Output of a DFT surrogate for known or invented materials (not simulated directly).

Within ML-DFT (r2SCAN), amorphous Co$_{65}$Ca$_{6}$B$_{29}$ alloy (at.%) (remark: a learned potential made the glass) is found to have a mean coordination number of 11.6. Se-site N (N$_{Se}$) in HgGa$_{2}$Se$_{3}$ [No. 51] (at the allowed chemical potentials that minimize its formation energy) was studied in ML-r2SCAN with HSE06 band edges (remark: further charges may be stable), where its ΔE$_{f}$(q = -1) with the Fermi energy at the VBM equals 2.89 eV. Within ML-DFT (r2SCAN), Al2Zn2N3 [C2/m] is found to have a hyperbolic bandwidth of 1.104 eV. Within ML-DFT (r2SCAN), BaSrNiIn [No. 160] is found to have an interband contribution to ε$_{2}$ at 1 eV of 21.4. Sr$_{6}$Ga$_{5}$Si$_{3}$N$_{13}$ [No. 2] was studied in ML-DFT (r2SCAN), where its vibrational contribution to the free energy at 298 K equals 43 meV per atom. Hf3InO [Fm-3m] was studied in ML-DFT (r2SCAN), where its R at λ = 633 nm equals 49.4 %. Ni$_{3}$CuSi$_{2}$ [No. 164] was studied in ML-DFT (r2SCAN), where its interband contribution to ε$_{2}$ at 2 eV equals 12.6. Within ML-DFT (r2SCAN), ZrCoMg [No. 189] is found to have a ρλ of 23.5 ×10⁻¹⁶ Ω m².